Surrogate-model predictions for known or invented materials:

Compound & Functional & Remark & Density ρ [g/cc] \\
\hline
amorphous SiZrAlHfON (15.8 at.% Si, 12.3 at.% Zr, 8.9 at.% Al, 1.5 at.% Hf, 39.4 at.% O and 22.1 at.% N) & ML-r2SCAN+rVV10 & a learned potential made the glass & 4.14 \\
amorphous strontium aluminum silicon oxide (Al/(Sr+Al+Si) = 0.41, Si/(Sr+Al+Si) = 0.08) & ML-r2SCAN+rVV10 & a learned potential made the glass & 3.78 \\
amorphous Co89Nb7Al4 & ML-r²SCAN & a learned potential made the glass & 8.68 \\
amorphous LaZrON (42 at.% La, 3.7 at.% Zr, 22.3 at.% O and 32 at.% N) & ML-r2SCAN+rVV10 & a learned potential made the glass & 6.02 \\
amorphous AlBSiON (24 at.% Al, 11.4 at.% B, 5.3 at.% Si, 50.4 at.% O and 8.9 at.% N) & ML-r2SCAN+rVV10 & a learned potential made the glass & 2.75 \\
amorphous As-Se-Ge (38 at.% Se and 24 at.% Ge, balance As) & ML-r2SCAN+rVV10 & a learned potential made the glass & 4.57 \\
amorphous Te-S-P (32 at.% S and 12 at.% P, balance Te) & ML-r2SCAN+rVV10 & a learned potential made the glass & 4.48 \\
amorphous S-Te-As (27 at.% Te and 3 at.% As, balance S) & ML-r2SCAN+rVV10 & a learned potential made the glass & 3.36 \\
amorphous barium lead tellurium oxide (Pb/(Ba+Pb+Te) = 0.42, Te/(Ba+Pb+Te) = 0.08) & ML-r2SCAN+rVV10 & a learned potential made the glass & 6.61 \\
amorphous Fe-Si-Nb-B (18 at.% Si, 16 at.% Nb and 11 at.% B, balance Fe) & ML-r²SCAN & a learned potential made the glass & 7.08 \\
amorphous W38Ti33Al29 oxide & ML-r2SCAN+rVV10 & a learned potential made the glass & 4.70 \\
amorphous germanium zinc titanium oxide (Ge0.77Zn0.16Ti0.07O1.84) & ML-r2SCAN+rVV10 & a learned potential made the glass & 4.04 \\